a-Al2O3-SiO2-HfO2 (36.1 mol% Al2O3 and 12.2 mol% HfO2, balance SiO2) by ML-r²SCAN (remark: a learned potential made the glass) => dielectric constant κ (static) 7.1
a-Se46Ca33Te21 by ML-r²SCAN (remark: a learned potential made the glass) => dielectric constant κ (static) 18
amorphous Si81Fe10Zn9 oxide by ML-r²SCAN (remark: a learned potential made the glass) => dielectric constant κ (static) 4.6
amorphous In45Zr24Sn20N11 oxide by ML-r²SCAN (remark: a learned potential made the glass) => dielectric constant κ (static) 17
a-Al0.6La0.21Si0.19O0.39N0.8 by ML-r²SCAN (remark: a learned potential made the glass) => dielectric constant κ (static) 14
a-HfO2-Y2O3-Sc2O3 (30.1 mol% Y2O3 and 6.8 mol% Sc2O3, balance HfO2) by ML-r²SCAN (remark: a learned potential made the glass) => dielectric constant κ (static) 19
a-As41Hf33Se26 by ML-r²SCAN (remark: a learned potential made the glass) => dielectric constant κ (static) 19
a-SiO2-TiO2-HfO2 (22 mol% TiO2 and 4 mol% HfO2, balance SiO2) by ML-r²SCAN (remark: a learned potential made the glass) => dielectric constant κ (static) 5.7
a-Ta0.76Lu0.13Si0.11O1.95N0.24 by ML-r²SCAN (remark: a learned potential made the glass) => dielectric constant κ (static) 17
a-SiO2-Y2O3-GeO2-BaO (22.7 mol% Y2O3, 18.4 mol% GeO2 and 11 mol% BaO, balance SiO2) by ML-r²SCAN (remark: a learned potential made the glass) => dielectric constant κ (static) 10
amorphous Y2O3/In2O3-doped SiO2 (6 mol% Y2O3 and 3.8 mol% In2O3) by ML-r²SCAN (remark: a learned potential made the glass) => dielectric constant κ (static) 5.5
amorphous B86Hf9Sr5 oxide by ML-r²SCAN (remark: a learned potential made the glass) => dielectric constant κ (static) 5.2